According to ML-r2SCAN meta-GGA, a Ca3Ga2O6(110) slab [I4/mmm] has a surface energy of 1.04 J/m².